Within ML-r2SCAN with HSE06 band edges, an oxygen monovacancy (VO) in La2MgPtO6 (C2/m) (remark: further charges may be stable) is found to have a (+/0) charge transition level above the VBM of 1.2 eV.
Ba2SrZn4PbO2 (Cm) was studied in ML-r2SCAN+rVV10, where its heat of formation equals -1.2 eV/atom.
Within ML-r²SCAN, Hf3Co(ON)3 (P63/m) (remark: without LO-TO splitting) is found to have a top zone-centre optical mode of 813 cm-1.
the Rh(001)/C54-type TiSi2(001) interface was studied in ML-r2SCAN+rVV10 (remark: this method failed a lab check), where its W_sep equals 5.5 J m⁻².